PtSb in P63/mmc, No. 194 / ML-PBEsol+SOC / resistivity at 300 K: 18.0 μΩ cm
amorphous GaInTe8 / ML-r2SCAN+rVV10 (remark: a learned potential made the glass) / Young's modulus: 21.8 GPa
Ge3TeSe2 in P3m1, No. 156, fluorine dopant on a selenium site, optimal growth conditions for forming the defect / ML-r2SCAN+rVV10 with HSE06 band edges (remark: further charges may be stable) / formation energy with Fermi level in mid gap: 1.38 eV
GdAg2Sn (100) surface in C2/m, No. 12 / ML-RPBE / adsorption energy of Cl by RPBE: -2.11 eV